Estimated by a model fitted to DFT

crystal	symmetry	case	theory	remark	result
rutile tin dioxide	-	tin-vacancy-assisted migration of tin-site yttrium, net charge -5	surrogate hybrid DFT (HSE06)	-	migration barrier 2.65 eV
3C-silicon carbide	#216	F_i-O_C pair	ML-hybrid DFT (HSE06)	-	complex binding energy ((O_C-F_i)^• from O_C^•• + F_i′, energy released on pairing) 2.79 eV
corundum (aluminum oxide)	-	Zn_Al-Sc_Al pair	surrogate hybrid DFT (HSE06)	shallow levels aren't counted	(+/0) donor level above the valence band 0.59 eV
HfO2	Pca21	P migration by the vacancy mechanism, polar orthorhombic, on O's site, paired with a vacancy of O, charge +3	ML-estimated DFT (r2SCAN)	-	migration barrier 1.68 eV
zinc-blende GaAs	F-43m	interstitial Cr next to interstitial Na	ML-estimated hybrid DFT (HSE06)	-	complex binding energy (Fermi level in the middle of the gap, energy released on pairing) -0.07 eV
anatase titanium dioxide	#141	H_i-P_Ti pair	estimated hybrid DFT (HSE06)	-	complex binding energy ((P_Ti-H_i)^•• from P_Ti^• + H_i^•, energy released on pairing) 0.23 eV
wurtzite aluminum nitride	#186	defect pair of interstitial vanadium and selenium on the nitrogen site	ML-hybrid DFT (HSE06)	-	complex binding energy ((Se_N-vanadium_i)^• from Se_N^• + vanadium_i^×, energy released on pairing) 0.48 eV
bixbyite indium(III) oxide	-	migration of the carbon interstitial, net charge +4	surrogate DFT (r2SCAN)	-	migration barrier 1.76 eV